Estimates, from a fitted model

For each compound: ML-estimated thermal conductivity [W/(m K)]; ML-estimated highest phonon frequency ω_max [cm⁻¹]
Bi4O12Re3 2.36, 692
CdH4WO6 1.36, 2606
As2F7N2Na3O6 1.27, 1294
B4C4Ca4Ge 13.2, 1340
AsCeOS2 1.03, 562
CeCuP2 5.6, 312
F4PrRb 2.20, 382
Nb2O6Pd 5.00, 862